Properties predicted by machine learning for materials that may not exist (not first-principles results)

Compound & Symmetry & System & Method & Ionization potential (IP) [eV] \\
\hline
orthorhombic silver copper selenide & Cmcm & (001) surface plane, from the bulk band edges & ML-r²SCAN+rVV10 & 4.75 \\
orthorhombic ordered Cs$_{0.5}$Rb$_{0.5}$S & Pnma & (100) surface plane, from the bulk band edges & ML-HSE06 hybrid DFT & 3.75 \\
In2O(VO4) & P-1 & (01-1) surface, from the bulk band edges & ML-r2SCAN meta-GGA & 5.40 \\
orthorhombic ZnGeTeO$_{6}$ & P2$_{1}$2$_{1}$2 & (102) surface plane, from the bulk band edges & ML-HSE06 hybrid DFT & 9.24 \\
NaInSb3As & Pnma & (001) surface, from the bulk band edges & ML-r2SCAN meta-GGA & 3.75 \\
cubic caesium fluoride & Fm-3m & (100) surface plane, from the bulk band edges & ML-r2SCAN meta-GGA & 5.85 \\
Mn6Sc2S9 & P-31m & (2-1-12) surface, from the bulk band edges & ML-HSE06 hybrid DFT & 5.63 \\
LiP15 & P-1 & (1-10) surface, from the bulk band edges & ML-HSE06 hybrid DFT & 5.50 \\
orthorhombic Ge$_{2}$InSbSe$_{5}$ & Cmc2$_{1}$ & (010) surface plane, from the bulk band edges & ML-r²SCAN+rVV10 & 5.23 \\
triclinic CrBi$_{14}$O$_{24}$ & P1 & (01-1) surface plane, from the bulk band edges & ML-HSE06 hybrid DFT & 6.03 \\
Li2SnTeSe2 & Cmc21 & (010) surface, from the bulk band edges & ML-HSE06 hybrid DFT & 6.10 \\
TiSi2O6 & C2/c & (110) surface, from the bulk band edges & ML-r2SCAN meta-GGA & 7.72 \\
cubic CoCa$_{2}$PO$_{6}$ & Fm-3m & (111) surface plane, from the bulk band edges & ML-r²SCAN+U & 5.25 \\
orthorhombic Na$_{2}$InCl$_{5}$·H$_{2}$O & Pnma & (210) surface plane, from the bulk band edges & ML-HSE06 hybrid DFT & 8.23 \\
Ag3TaTe4 & I-42m & (101) surface, from the bulk band edges & ML-r2SCAN meta-GGA & 5.15 \\
monoclinic yttrium(III) oxide & C2/m & (20-1) surface plane, from the bulk band edges & ML-r2SCAN meta-GGA & 6.59 \\
monoclinic HgAgInAl$_{3}$K$_{3}$Sb$_{6}$ & Pc & (010) surface plane, from the bulk band edges & ML-r²SCAN+rVV10 & 3.84 \\
triclinic C$_{13}$H$_{22}$O$_{5}$ & P-1 & (012) surface plane, from the bulk band edges & ML-HSE06 hybrid DFT & 6.52 \\
rhombohedral In$_{2}$Fr$_{3}$Cl$_{9}$ & R-3c & (11-20) surface plane, from the bulk band edges & ML-HSE06 hybrid DFT & 7.31 \\
S2Be2GeO7 & P-421m & (101) surface, from the bulk band edges & ML-r2SCAN meta-GGA & 7.25 \\
Cd2TeS & R3m & (0001) surface, from the bulk band edges & ML-r²SCAN+rVV10 & 5.44 \\
rhombohedral SrLi$_{4}$Sb$_{2}$ & R-3m & (20-25) surface plane, from the bulk band edges & ML-HSE06 hybrid DFT & 3.37 \\
Na2Co3S4 & C2/m & (100) surface, from the bulk band edges & ML-HSE06 hybrid DFT & 5.11 \\
monoclinic AgLaRbCsCl$_{6}$ & P2$_{1}$/m & (100) surface plane, from the bulk band edges & ML-HSE06 hybrid DFT & 6.54 \\
monoclinic Al$_{4}$CdHgTe$_{8}$ & C2 & (100) surface plane, from the bulk band edges & ML-HSE06 hybrid DFT & 6.18 \\
TlSc7O12 & P-1 & (110) surface, from the bulk band edges & ML-HSE06 hybrid DFT & 7.01 \\
Li8Sn2PdO10 & C2/m & (001) surface, from the bulk band edges & ML-r2SCAN meta-GGA & 4.55 \\
orthorhombic NiNaAsO$_{4}$ & Pnma & (110) surface plane, from the bulk band edges & ML-r2SCAN meta-GGA & 7.33 \\
Sc4Zr3O12 & P-1 & (01-2) surface, from the bulk band edges & ML-HSE06 hybrid DFT & 7.65 \\
monoclinic YBrF$_{2}$ & P2$_{1}$/m & (111) surface plane, from the bulk band edges & ML-r2SCAN meta-GGA & 7.37 \\
HfS3 & Cmcm & (010) surface, from the bulk band edges & ML-r²SCAN+rVV10 & 6.06 \\
BiAlO3 & R-3c & (10-11) surface, from the bulk band edges & ML-HSE06 hybrid DFT & 6.39 \\